crystal & space group & theory & remark & result \\
\hline
amorphous Si₀.₉₈Al₀.₀₂O₁.₉₉ & - & ML-r2SCAN+rVV10 & a learned potential made the glass & formation energy per atom (E_form) -2.97 eV atom⁻¹ \\
amorphous B53Cr40Si7 oxynitride with 38% N & - & ML-r2SCAN+rVV10 & a learned potential made the glass & density (d) 3.27 g/cm3 \\
Na₂GeS₃ & P2₁/c & ML-HSE06+D3 & - & ε_s 7.8 \\
amorphous Si56Al44 oxynitride with 28% N & - & an ML model of a learned potential & - & mass per unit volume 2.72 g/cm3 \\